# Approximate values from a learned model for materials that may not exist

- Cu2TaO4 in Pnma: ML-r2SCAN+rVV10 predicted band gap 0.0 eV
- Be3Cd2Cu2GeTe8 in C2: ML-r²SCAN bulk modulus 51 GPa
- La3Pd2Sn7 in Cmmm: ML-r²SCAN predicted band gap 0.0 eV
- monolayer h-BN on a Co (10-10) electrode: ML-r2SCAN+rVV10 with HSE06 band edges (remark: this method failed a lab check) electron barrier 2.4 eV
- Al32Ga9La4Pt9 in Pm: ML-r²SCAN shear modulus 64 GPa
- AgMoS4Ta in Pmma: ML-HSE predicted band gap 1.0 eV
- Pbcm CaNb2O4(010) on Pm-3m LaAlO3(110): ML-r2SCAN+rVV10 with HSE06 band edges valence offset (film less substrate) 4.5 eV
- amorphous 79B2O3–21P2O5 (mol%): ML-r²SCAN (remark: a learned potential made the glass) static dielectric constant 3.9
- AgK2O24S6Sc3 in I212121, neutral Sc vacancy, Sc-rich: ML-r²SCAN formation energy 13.5 eV
- CaK4O14Si4U in P-4n2: ML-r²SCAN bulk modulus 62 GPa
- AcO9Sb3 in P21/m: ML-r²SCAN formation energy -2.0 eV per atom
- a-Ga25Si13Sb10Te52: ML-r2SCAN+rVV10 (remark: a learned potential made the glass) Young's modulus 29 GPa
- 4H SiC(0001)A on I4/mmm Pr2O2Te(101), fit 2: ML-r2SCAN+rVV10 (remark: this method failed a lab check) work of separation 2.0 J/m²
- B2O6SrTi (11-26) surface in R-3, from the bulk band edges: ML-r²SCAN ionization energy 7.1 eV
- CoGdO3 in R-3c: ML-r²SCAN electronic permittivity by r2SCAN 8
- C3H5N3O2 in Pna21, (102) surface: ML-r2SCAN+rVV10 surface energy 0.2 J/m²
- junction between BaTi0.75Sn0.25O3 and Pb0.5Sr0.5HfO3, strained to AgNbO3 (001): an ML model of a dielectric-dependent hybrid+SOC (remark: this method failed a lab check) electron barrier from the first layer into the second 1.4 eV
- Th2ZrN4 in Fd-3m, (100) surface: ML-r²SCAN adsorption energy of H by r2SCAN -0.6 eV
- a-Si0.77Zr0.18Al0.05O1.436N0.359: ML-r2SCAN with HSE06's shift (remark: a learned potential made the glass; this method failed a lab check) predicted Tauc gap 4.5 eV
- Bi6Cl3FO7 (101) surface in Pnma: ML-r²SCAN ionization energy 6.4 eV
- CdCl6HgRa in P-31c: ML-HSE predicted band gap 4.2 eV
- monolayer BiOBr on CoSi2(110): ML-r2SCAN+rVV10 with HSE06 band edges (remark: this method failed a lab check) electron barrier -0.2 eV
- F8KNaY2 in Pmmm: ML-r²SCAN shear modulus 33 GPa
- CrN5Sr5 in C2/m, neutral Sr vacancy, Sr-rich: ML-r2SCAN+rVV10 formation energy 2.9 eV